Estimated by a model fitted to DFT

| Compound | Symmetry | Case | Theory | Remark | Result |
|---|---|---|---|---|---|
| BN | F-43m | Ga on N's site next to a vacancy of B | ML-predicted HSE06 | shallow levels aren't counted | E(2-/3-) - E_VBM 4.7 eV |
| HfZrO4 | Pc | Ca on Hf's site next to In on Hf's site, an ordered alloy | ML-predicted HSE06 | - | pairing energy for Ca_Hf× + In_Hf′ ⇌ (Ca_Hf–In_Hf)′ (isolated defects minus complex) 0.47 eV |
| wurtzite AlN | - | substitutional Sr impurity at the Al site neighboring a substitutional P impurity at the Al site | surrogate HSE06 | shallow levels aren't counted | E(+/-) - E_VBM 4.36 eV |
| monoclinic ZnGaInO4 | P2/m | substitutional Sr impurity at the Ga site neighboring a substitutional N impurity at the O site, an ordered alloy | ML-HSE06 | shallow levels aren't counted | E_CBM - E(3+/+) 1.44 eV |